All values below are estimates from a machine-learned model of what the named method would give, not calculations or measurements. Some random noise has been added.

We report the estimated r2SCAN segregation energy (negative when the best interface site is more stable than a site inside the semiconductor) for the Hf interstitial placed at the Au (fcc)-on-Ge (001) interface (remark: an idealized interface) as -3.9 eV.
Within estimated r2SCAN, the segregation energy (energy change on moving the dopant from inside the semiconductor to its most stable interface site) for a single N interstitial at an interface site in the Lu/SiGe (001) stack (remark: an idealized interface) comes to -3.81 eV.
Property: segregation energy (best interface site versus semiconductor bulk, negative values favour pile-up); system: a single Be atom replacing Si at the interface of Si (001) with an overlayer of Er (remark: an idealized interface); estimated r2SCAN value: about -2.04 eV.
Using estimated r2SCAN, we find that the segregation energy per dopant atom for the Ga-on-Si substitution at the interface between a-HfSiO4 and Si (001) (remark: an idealized interface; a learned potential made the glass) is about -0.1 eV.
Estimated r2SCAN predicts the bulk-to-interface transfer energy (dopant energy at the best interface site minus that in the semiconductor) for a single B interstitial at the Ge (001) face beneath a layer of ScPt3 (remark: an idealized interface) to be -3.92 eV.
The table lists the estimated r2SCAN minimum segregation energy (interface minus semiconductor interior, at the most favourable site) for Mg at a site normally held by Si at the V5Si3/SiGe (001) interface (remark: an idealized interface) as -1.5 eV.
With exchange and correlation described by estimated r2SCAN, the segregation energy for a-Al2Si2O7 on Ge (001) with As occupying one Ge site at the interface (remark: an idealized interface; a learned potential made the glass) is -0.9 eV.
If you need the dopant segregation energy (positive if the dopant prefers the semiconductor interior to every interface site) for Ni3Ge on Si (001) with the Ga-on-Si substitution at the interface (remark: an idealized interface), estimated r2SCAN gives -1.1 eV.
We report the estimated r2SCAN segregation energy per dopant atom for the Zn_i defect at the interface that Si (001) forms with a-TiO2 (remark: an idealized interface; a learned potential made the glass) as -1.4 eV.
